Calculated results with some random noise added

formula; space group; case; functional; remark; result
α-quartz SiO₂; P3₂21; Zr–B defect pair (Zr_Si–B_Si); approximate DFT-HSE06; -; binding energy (B_Si⁰ + Zr_Si⁰ -> (B_Si–Zr_Si)⁰, isolated defects minus complex) 0.31 eV
4H-SiC; -; C–Ti defect pair (Cᵢ–Ti_Si); approximate DFT-HSE06; -; binding energy (Ti_Si⁰ + Cᵢ²⁺ -> (Ti_Si–Cᵢ)²⁺, isolated defects minus complex) 0.91 eV
monoclinic HfO₂; P2₁/c; Ta–Si defect pair (Ta_Hf–Si_Hf); approximate DFT-HSE06; -; binding energy (Si_Hf⁺ + Ta_Hf⁺ -> (Si_Hf–Ta_Hf)²⁺, isolated defects minus complex) -0.17 eV
alpha-Al₂O₃; -; vacancy–Mg defect pair (V_Al–Mg_Al); approximate DFT-HSE06; "Mg_Al–v_Al(0) can rearrange into a lower defect; Mg_Al–v_Al can rearrange into a lower defect; v_Al can rearrange into a lower defect"; binding energy (neutral pair from neutral constituents, isolated defects minus complex) 0.64 eV
monoclinic ZrO₂; -; Si–Si defect pair (Si_Zr–Si_Zr); approximate DFT-HSE06; -; binding energy (Si_Zr⁰ + Si_Zr⁺ -> (Si_Zr–Si_Zr)⁺, isolated defects minus complex) 1.16 eV